{"formula": "diamond(110) contacted by TaSi2", "xc": "ML-r²SCAN", "areal energy density of the interface [J m-2]": 4.23}
{"formula": "MnCoGe2", "sg": "Pmn21", "xc": "ML-r²SCAN", "formation energy from the elements [eV per atom]": -0.06}
{"formula": "RbAgBrF", "sg": "P-6m2", "xc": "ML-r2SCAN+rVV10", "formation energy from the elements [eV per atom]": -1.63}
{"formula": "amorphous As23Si23Ge16Se21Te17", "xc": "ML-HSE06", "remark": "a learned potential made the glass", "estimated bandgap without tail states [eV]": 1.73}
{"formula": "Na2Ni2O9", "sg": "Cc", "xc": "ML-HSE06", "optical dielectric constant": 3.33}
{"formula": "CaO-MgO glass (28 mol% MgO, balance CaO)", "xc": "ML-r2SCAN+rVV10", "remark": "a learned potential made the glass", "modulus of elasticity [GPa]": 78}
{"formula": "CaSb2O6", "sg": "Pmma", "xc": "ML-HSE06", "estimated band gap [eV]": 3.39}
{"formula": "Ge49Si18Te18S15 glass", "xc": "ML-HSE06", "remark": "a learned potential made the glass", "estimated bandgap without tail states [eV]": 1.55}
{"formula": "In2SnTe2Se2", "sg": "I-4", "case": "Se vacancy, in the growth that favours it most", "xc": "ML-r2SCAN+rVV10 with HSE06 band edges", "remark": "further charges may be stable", "E_form (EF at midgap) [eV]": 1.21}
{"formula": "anti-ThCr2Si2-type Gd2BiO2(001) grown on cubic LaAlO3(110)", "xc": "ML-r2SCAN+rVV10", "remark": "this method failed a lab check", "work per unit area to separate the interface into two free surfaces [J m-2]": 1.96}
{"formula": "C3H6AgClN4(110) surface", "sg": "Pnma", "xc": "ML-r2SCAN+rVV10", "surface formation energy [J m-2]": 0.22}
{"formula": "Al2O3", "sg": "R-3c", "case": "Rh_Al", "xc": "ML-r²SCAN", "remark": "further charges may be stable", "acceptor level (−1/0) above Ev [eV]": 5.32}
{"formula": "Hf4AlC2N", "sg": "P63mc", "case": "(10-12) surface", "xc": "ML-r²SCAN", "surface formation energy [J m-2]": 2.29}
{"formula": "Ti4PdB6", "sg": "Cmmm", "xc": "ML-r²SCAN", "formation energy from the elements [eV per atom]": -0.95}
{"formula": "rhombohedral NaScO2(0001) grown on cubic KZnF3(100)", "xc": "ML-r2SCAN+rVV10", "remark": "this method failed a lab check", "work per unit area to separate the interface into two free surfaces [J m-2]": 1.38}
{"formula": "AgTa0.5Nb0.5O3/AgTaO3 heterojunction, coherently strained to (001)-oriented LaAlO3", "xc": "an ML model of a dielectric-dependent hybrid with spin–orbit coupling", "remark": "this method failed a lab check", "valence band offset ΔEv (positive if lower in AgTaO3) [eV]": 0.18}
{"formula": "LaNbSb", "sg": "Pnma", "xc": "ML-r²SCAN", "formation energy from the elements [eV per atom]": -0.74}
{"formula": "Ho2HfO5", "sg": "Cmcm", "xc": "ML-PBE0", "remark": "without LO-TO splitting", "top zone-centre optical mode [cm^-1]": 720}
{"formula": "LaGa0.25Sc0.75O3/Sr0.5Ca0.5Hf0.5Sn0.5O3 on Ba0.5Ca0.5SnO3(001)", "xc": "an ML model of a dielectric-dependent hybrid with spin–orbit coupling", "remark": "this method failed a lab check", "valence band offset ΔEv (positive if lower in Sr0.5Ca0.5Hf0.5Sn0.5O3) [eV]": 0.73}
{"formula": "BaCa6O(PO4)4", "sg": "R-3m", "xc": "ML-r²SCAN", "bulk modulus B [GPa]": 97}
{"formula": "6H-SiC(000-1) contacted by NiAl", "xc": "ML-r2SCAN with HSE06 band edges", "remark": "this method failed a lab check", "n-type Schottky barrier height [eV]": 1.27}
{"formula": "TmNb4Mo6N8", "sg": "Imm2", "xc": "ML-r2SCAN, quasi-harmonic to first order", "r2SCAN-calculated average linear thermal expansivity at room temperature [ppm/K]": 5.5}
{"formula": "Ga(OH)3", "sg": "P212121", "case": "300 K", "xc": "ML-r²SCAN", "lattice thermal conductivity κ_pure of isotopically pure material [W/m·K]": 7.6}
{"formula": "Li4(OF)3Br", "sg": "P21/m", "xc": "ML-r²SCAN", "optical dielectric constant": 2.34}